β-Ga₁.₅Al₀.₅O₃/β-AlGa₀.₅In₀.₅O₃ heterostructure, pseudomorphic on β-Al₀.₇₅Ga₁.₂₅O₃(010)
functional: an ML model of a dielectric-dependent hybrid + SOC
remark: this method failed a lab check
VBO (β-Al₀.₅Ga₁.₅O₃ relative to β-AlIn₀.₅Ga₀.₅O₃): 0.06 eV

PbTi₀.₂₅Hf₀.₇₅O₃/KNbO₃ heterostructure, pseudomorphic on KNbO₃(001)
functional: an ML model of a dielectric-dependent hybrid + SOC
remark: this method failed a lab check
VBO (PbHf₀.₇₅Ti₀.₂₅O₃ relative to KNbO₃): 0.83 eV

β-Ga2O3/β-AlGaO3 on β-In0.25Ga1.75O3(010)
functional: an ML model of a dielectric-dependent hybrid + SOC
remark: this method failed a lab check
VBO (β-Ga₂O₃ relative to β-AlGaO₃): 0.02 eV

β-Al₀.₂₅In₀.₂₅Ga₁.₅O₃/β-Ga₀.₇₅Al₁.₂₅O₃ heterostructure, pseudomorphic on β-Al₀.₂₅In₀.₂₅Ga₁.₅O₃(010)
functional: an ML model of a dielectric-dependent hybrid + SOC
remark: this method failed a lab check
VBO (β-Al₀.₂₅In₀.₂₅Ga₁.₅O₃ relative to β-Al₁.₂₅Ga₀.₇₅O₃): 0.07 eV

PbTiO₃/AgNbO₃ heterostructure, pseudomorphic on SrHfO₃(001)
functional: an ML model of a dielectric-dependent hybrid + SOC
remark: this method failed a lab check
VBO (PbTiO₃ relative to AgNbO₃): 0.26 eV

β-Ga₀.₇₅Al₁.₂₅O₃/β-In₀.₅Al₀.₅GaO₃ heterostructure, pseudomorphic on β-Al₁.₅In₀.₅O₃(001)
functional: an ML model of a dielectric-dependent hybrid + SOC
remark: this method failed a lab check
VBO (β-Al₁.₂₅Ga₀.₇₅O₃ relative to β-Al₀.₅In₀.₅GaO₃): -0.44 eV

KSb₀.₂₅Ta₀.₇₅O₃/KNbO₃ heterostructure, pseudomorphic on LaInO₃(001)
functional: an ML model of a dielectric-dependent hybrid + SOC
remark: this method failed a lab check
VBO (KTa₀.₇₅Sb₀.₂₅O₃ relative to KNbO₃): -0.36 eV

BaGe₀.₇₅Zr₀.₂₅O₃/Pb₀.₅Ba₀.₅TiO₃ heterostructure, pseudomorphic on LaScO₃(001)
functional: an ML model of a dielectric-dependent hybrid + SOC
remark: this method failed a lab check
VBO (BaZr₀.₂₅Ge₀.₇₅O₃ relative to Ba₀.₅Pb₀.₅TiO₃): -0.75 eV

LaSc₀.₂₅Ga₀.₇₅O₃/Sr₀.₅Ba₀.₅TiO₃ heterostructure, pseudomorphic on LaScO₃(001)
functional: an ML model of a dielectric-dependent hybrid + SOC
remark: this method failed a lab check
VBO (LaGa₀.₇₅Sc₀.₂₅O₃ relative to Ba₀.₅Sr₀.₅TiO₃): -0.37 eV

NaTa0.25Sb0.75O3/LaAlO3 on SrTiO3(001)
functional: an ML model of a dielectric-dependent hybrid + SOC
remark: this method failed a lab check
VBO (NaTa₀.₂₅Sb₀.₇₅O₃ relative to LaAlO₃): -0.70 eV

Bi₀.₅La₀.₅ScO₃/BaGe₀.₇₅Ti₀.₂₅O₃ heterostructure, pseudomorphic on LaInO₃(001)
functional: an ML model of a dielectric-dependent hybrid + SOC
remark: this method failed a lab check
VBO (La₀.₅Bi₀.₅ScO₃ relative to BaTi₀.₂₅Ge₀.₇₅O₃): 0.62 eV

β-Sc2O3/β-AlIn0.5Ga0.5O3 on β-Ga2O3(010)
functional: an ML model of a dielectric-dependent hybrid + SOC
remark: this method failed a lab check
VBO (β-Sc₂O₃ relative to β-AlIn₀.₅Ga₀.₅O₃): 0.16 eV